Compound  Theory  E$_{v}$(film) - E$_{v}$(substrate) [eV]
hexagonal BeO(10-10) covered by tetragonal ThOS(001)  ML-r²SCAN+rVV10 with HSE06 band edges  1.6
cubic Tl₂PtCl₆(100)/tetragonal SrS₂(112) stack, coincidence cell 3  ML-r²SCAN+rVV10 with HSE06 band edges  -2.1
rhombohedral Al$_{6}$Ge$_{5}$(10-11) covered by monoclinic SrBi$_{2}$O$_{4}$(100)  ML-r²SCAN+rVV10 with HSE06 band edges  -2.8
cubic Si(100) covered by perovskite KMgH$_{3}$(110)  ML-r²SCAN+rVV10 with HSE06 band edges  -2.3
tetragonal AlInAs$_{2}$(112) [zincblende (110)] covered by cubic CsAu(110)  ML-r²SCAN+rVV10 with HSE06 band edges  -0.3
tetragonal AgInS$_{2}$(110) covered by tetragonal SnO$_{2}$(101)  ML-r²SCAN+rVV10 with HSE06 band edges  -2.0
β-Mg$_{2}$Si(111) covered by hexagonal AlN(10-10)  ML-r²SCAN+rVV10 with HSE06 band edges  -2.9
tetragonal AgGaS$_{2}$(110) covered by CaFe2O4-type SrY$_{2}$O$_{4}$(100)  ML-r²SCAN+rVV10 with HSE06 band edges  -0.7